Machine-learning estimates, not calculations

monoclinic HfO2 in P21/c, Ag on Hf's site next to interstitial N; estimated HSE06; neutral binding energy 4.51 eV